The following values are all machine-learning estimates of the named functional's results, rather than calculations or measurements. Some random noise has been added.

The estimated r2SCAN+rVV10 result for the work of separation (relaxed, with the impurity staying on whichever surface gives the lower energy) of orthorhombic perovskite-type LaScO3(100) covered first with 8.7 atoms of B per square nanometre and then with AgMg(110) (remark: this method failed a lab check: a work of adhesion's change between two substrates) is 1.2 J/m².
System: the defect in germanium made by adding Cl at an interstitial site to a vacant site bordered by one N in substitutional positions; functional: estimated HSE06; incremental binding energy (separate cluster and interstitial minus the combined complex, all neutral): 3.2 eV.
Note on a defect pair in In0.5Ga0.5As, with In and Ga in alternate (001) planes (the real alloy is mostly random) with the Ba-on-Ga substitution next to the vanadium interstitial: binding energy (drop in energy from two distant neutral defects to one neutral pair) with estimated HSE06 is about 1.89 eV.
Note on one Ti atom in an interstitial position directly beside a single Cu atom replacing Si in Si (Fd-3m): binding energy (separated minus paired, all defects neutral) with estimated HSE06 is 2.5 eV.
